To the reader: each result here is what a machine-learned model estimates the named functional would give, not a calculation or measurement. Some random noise has been added.

The ML-estimated HSE06 value of the pair binding strength (energy by which the neutral pair lies below its separate neutral constituents) for bulk 2H-MoS2 with a single Zr interstitial sitting right next to a vacancy on the Mo sublattice is about 5.8 eV.
Property: segregation energy (negative when the best interface site is more stable than a site inside the semiconductor); system: the Na_i defect at the Pt3In/Si(001) interface (remark: an idealized interface); ML-estimated r2SCAN value: -1.9 eV.
The ML-estimated r2SCAN dopant segregation energy (best interface site relative to the semiconductor interior, negative if the interface is preferred) for an extra C atom between lattice sites at an interface site in the Y5Ge3 (Mn5Si3 type)/Si(001) stack (remark: an idealized interface) is about -2.78 eV.
The ML-estimated r2SCAN value of the segregation energy (energy change on moving the dopant from inside the semiconductor to its most stable interface site) for C substituting for Si at the interface that Si(001) forms with Pb (fcc) (remark: an idealized interface) is 0.1 eV.
Checked the ML-estimated HSE06 binding energy (energy released when two neutral defects form a neutral pair) for the Cu_i defect adjacent to an extra Cr atom between lattice sites in SiGe, ordered as zinc blende (the real alloy is random) and got 0.6 eV.
In the case of a complex of one B atom in place of a host Si atom and Pt at a site normally held by Ge at nearest-neighbour separation in SiGe (F-43m), the neutral-pair binding energy (positive when the pair is more stable than its separate neutral parts) from ML-estimated HSE06 is about -0.1 eV.
With the ML-estimated r2SCAN functional, the segregation energy per dopant atom for interstitial Ti where TaRh3 (relaxed from COD 1537859) meets Si(001) (remark: an idealized interface) works out to -2.6 eV.
The ML-estimated r2SCAN prediction for the segregation energy per atom (most stable interface position minus a position inside the semiconductor) of Pt at an interstitial site in the interfacial region of Zr5Ge3/Ge(111) (remark: an idealized interface) is -2.24 eV.
The table lists the ML-estimated r2SCAN work of separation after relaxation for the Bi(0001)/C49-type TiSi2(010) boundary decorated with 1.1e15 F atoms per square centimetre (remark: not checked against measurements) as 0.1 J/m2.
For an interface between Ir2Si and Si(110) containing interstitial Hf (remark: an idealized interface), the ML-estimated r2SCAN segregation energy per dopant atom is -3.6 eV.
Question: For one Ta atom in an interstitial position next to the Se-on-Si substitution in Si, what is the pair stabilization energy (energy saved by combining two neutral defects into a neutral complex) in ML-estimated HSE06? Answer: 0.6 eV.
According to ML-estimated HSE06, the neutral-pair binding energy for one Bi atom in place of a host Sn atom adjacent to Mo at an interstitial site in SnO2 (P42/mnm) equals about 1.20 eV.
Our ML-estimated r2SCAN+rVV10 estimate of the relaxed adhesion energy (work per area to split the interface, minimized over which surface keeps the impurity) for the Nb(110)/Ti2N(111) (anti-rutile structure) stack with 2.3e14 atoms/cm² of B between the layers (remark: this method has passed no lab check, and failed one on pairs that react) is about 3.8 J/m2.
